Within ML-DFT-r2SCAN, HfTi2IrZn2Al3 (space group No. 42) is found to have a mean interband ε2 from 800 to 2500 nm of 36.0.
Sr2Au3Ga4Si (space group No. 115) was studied in ML-DFT-r2SCAN, where its mean interband ε2 from 800 to 2500 nm equals 39.7.